| Crystal | Space group | Case | Method | Result |
|---|---|---|---|---|
| ZnNi7Pt16S32 | P2/m | - | ML-r2SCAN meta-GGA | average LTC at 300 K excluding isotope scattering, from r2SCAN Boltzmann transport calculations 11 W/m·K |
| MgPtF6 | P-31c | at 300 K | ML-r²SCAN+U | isotopically pure κph 8 W/m·K |
| CaMgPSbSr | P-1 | at a temperature of 300 K | ML-r²SCAN+rVV10 | isotopically pure κph 2.2 W/m·K |
| magnesium mercury barium selenide MgHgBa₂Se₄ | I-42m | at a temperature of 300 K | ML-r²SCAN+rVV10 | isotopically pure κph 0.8 W/m·K |
| magnesium zinc sulfide MgZnS₂ | P3m1 | at a temperature of 300 K | ML-r2SCAN meta-GGA | isotopically pure κph 19 W/m·K |
| wurtz-kesterite CoLi₂S₄Sn | - | at a temperature of 300 K | ML-r2SCAN meta-GGA | isotopically pure κph 9 W/m·K |
| yttrium samarium nitride YSm₃N₄ | Pmn2₁ | temperature: 300 | ML-r2SCAN meta-GGA | average LTC at 300 K excluding isotope scattering, from r2SCAN Boltzmann transport calculations 17 W/m·K |
| indium tin selenide In₄SnSe₈ | P2₁ | - | ML-r2SCAN meta-GGA | average LTC at 300 K excluding isotope scattering, from r2SCAN Boltzmann transport calculations 1.2 W/m·K |
| As₄Si₂₇ | I-43m | temperature: 300 | ML-r2SCAN meta-GGA | average LTC at 300 K excluding isotope scattering, from r2SCAN Boltzmann transport calculations 26 W/m·K |
| Al₄AsSb₃ | I-42m | temperature: 300 | ML-r2SCAN meta-GGA | average LTC at 300 K excluding isotope scattering, from r2SCAN Boltzmann transport calculations 44 W/m·K |
| Ag2CdGeTe4 | I-4 | temperature: 300 | ML-r²SCAN+rVV10 | average LTC at 300 K excluding isotope scattering, from r2SCAN Boltzmann transport calculations 0.8 W/m·K |
| KAu(IO3)4 | C2 | at 300 K | ML-r2SCAN meta-GGA | isotopically pure κph 1.0 W/m·K |
| BaGeAs2 | I-42d | temperature: 300 | ML-r²SCAN+rVV10 | average LTC at 300 K excluding isotope scattering, from r2SCAN Boltzmann transport calculations 0.8 W/m·K |
| manganese zinc selenide Mn₄ZnSe₅ | R3m | - | ML-r2SCAN meta-GGA | average LTC at 300 K excluding isotope scattering, from r2SCAN Boltzmann transport calculations 8 W/m·K |
| CsSiTe₄TlZn | C2/c | temperature: 300 | ML-r2SCAN meta-GGA | average LTC at 300 K excluding isotope scattering, from r2SCAN Boltzmann transport calculations 0.24 W/m·K |
| C₆Cd₃FeMg₂O₁₈ | P-1 | at a temperature of 300 K | ML-r²SCAN+U | isotopically pure κph 4 W/m·K |
| As₄BaCsSr₃Y | P2₁2₁2₁ | - | ML-r2SCAN meta-GGA | average LTC at 300 K excluding isotope scattering, from r2SCAN Boltzmann transport calculations 0.7 W/m·K |
| K2NpPuN4 | P2/m | at 300 K | ML-r2SCAN meta-GGA | isotopically pure κph 6 W/m·K |
| Ba2Mg2BrF7 | P21/m | at 300 K | ML-r²SCAN+U | isotopically pure κph 1.4 W/m·K |
| Sc3Cd2InTe7Se | P1 | temperature: 300 | ML-r2SCAN meta-GGA | average LTC at 300 K excluding isotope scattering, from r2SCAN Boltzmann transport calculations 1.7 W/m·K |
| potassium manganese chloride KMnCl₄ | C2/c | at a temperature of 300 K | ML-r²SCAN+U+rVV10 | isotopically pure κph 0.8 W/m·K |
| AgB₂CsF₈ | R-3 | at a temperature of 300 K | ML-r2SCAN meta-GGA | isotopically pure κph 0.6 W/m·K |
| intermetallic Fr₃InGa₉Ni | Imm2 | - | ML-r²SCAN+rVV10 | average LTC at 300 K excluding isotope scattering, from r2SCAN Boltzmann transport calculations 0.9 W/m·K |
| aluminum tungsten oxide Al₂WO₆ | P4₂/mnm | temperature: 300 | ML-r2SCAN meta-GGA | average LTC at 300 K excluding isotope scattering, from r2SCAN Boltzmann transport calculations 14 W/m·K |